Surrogate-model predictions

ML-r2SCAN+rVV10 gives C49 ZrSi2(021) on orthorhombic Gd3GaO6(110) (remark: this method failed a lab check: work of separation) a work of separation of 0.97 J/m².